Calculated results with some random noise added

Q: What does approximate HSE06 give for Ga in place of one Al atom paired with substitutional Ga on the Al sublattice in α-Al2O3?
A: The defect-pair binding energy for Ga_Al(0) + Ga_Al(+1) → Ga_Al–Ga_Al(+1) is 0.32 eV.